## Ni7Pd2Se16O (space group Imm2)
ML-HSE06 results
predicted E_gap: 0.00 eV

## Cu3MgHg4O12 (space group I41/a)
ML-HSE06 results
predicted E_gap: 0.00 eV